Si0.96Ge0.04C1.017B0.015 [P63mc] has an ML-estimated transverse velocity of 7.4 km·s⁻¹ at room temperature.